Within ML-r2SCAN meta-GGA, Li3MoO4 in Pc (remark: without LO-TO splitting) is found to have a highest optical phonon frequency at Γ of 774 cm-1.
Within ML-r2SCAN meta-GGA, CsGa(SeO4)2 in R-3 (remark: without LO-TO splitting) is found to have a highest optical phonon frequency at Γ of 956 cm-1.
AgCr4SnS8 in F-43m was studied in ML-r2SCAN meta-GGA (remark: without LO-TO splitting), where its highest optical phonon frequency at Γ equals 364 cm-1.
TlPaOS2 in P4/mmm was studied in ML-r2SCAN meta-GGA (remark: without LO-TO splitting), where its highest optical phonon frequency at Γ equals 515 cm-1.
ScAlTiO5 in Amm2 was studied in ML-PBE0 (remark: without LO-TO splitting), where its highest optical phonon frequency at Γ equals 833 cm-1.
Sr6Ca2LaGeP2N3 in P4/mmm was studied in ML-r2SCAN meta-GGA (remark: without LO-TO splitting), where its highest optical phonon frequency at Γ equals 443 cm-1.
Within ML-r2SCAN+rVV10, MgSb2Te4 in R3m (remark: without LO-TO splitting) is found to have a highest optical phonon frequency at Γ of 229 cm-1.
AgC3N4H2 in Pna21 was studied in ML-r2SCAN meta-GGA (remark: without LO-TO splitting), where its highest optical phonon frequency at Γ equals 3264 cm-1.
YPtAu in P-6m2 was studied in ML-r2SCAN meta-GGA (remark: without LO-TO splitting), where its highest optical phonon frequency at Γ equals 175 cm-1.
Within ML-r2SCANh, normal spinel magnesium thioindate (remark: without LO-TO splitting) is found to have a highest optical phonon frequency at Γ of 361 cm-1.
Within ML-r2SCAN meta-GGA, La3FeO7 in Cmcm (remark: without LO-TO splitting) is found to have a highest optical phonon frequency at Γ of 608 cm-1.
Rb3LaAs2 in P-3m1 was studied in ML-r2SCAN meta-GGA (remark: without LO-TO splitting), where its highest optical phonon frequency at Γ equals 161 cm-1.
Within ML-r2SCAN meta-GGA, YInF6 in Fm-3m (remark: without LO-TO splitting) is found to have a highest optical phonon frequency at Γ of 603 cm-1.
Within ML-r2SCAN+rVV10, CdBe4Te5 in I-4m2 (remark: without LO-TO splitting) is found to have a highest optical phonon frequency at Γ of 530 cm-1.
strontium orthogermanate in I41/acd was studied in ML-r2SCAN meta-GGA (remark: without LO-TO splitting), where its highest optical phonon frequency at Γ equals 744 cm-1.
AgAl3O6(SbO4)2 in P21/m was studied in ML-r2SCAN+U (remark: without LO-TO splitting), where its highest optical phonon frequency at Γ equals 1054 cm-1.